{"compound": "GaIr2Nb2Sb", "space_group": "I-42d, no. 122", "system": "Se-on-Sb substitution, in the growth that favours it most", "method": "ML-r2SCAN with HSE06 band edges", "remark": "further charges may be stable", "defect formation energy with EF halfway between the VBM and CBM [eV]": 1.04}
{"compound": "PtZr6Se2", "space_group": "P-62m, no. 189", "method": "ML-r²SCAN", "predicted bandgap energy [eV]": 0.00}
{"compound": "Ga3Sc6Au2AgO15", "space_group": "C2, no. 5", "method": "ML-r2SCAN0", "formation enthalpy [eV per atom]": -2.77}
{"compound": "Te-Nb-Al-O glass (cation ratio Te:Nb:Al = 53:30:17)", "method": "ML-r2SCAN with HSE06's shift", "remark": "a learned potential made the glass; this method failed a lab check", "predicted optical band gap (Tauc) [eV]": 3.76}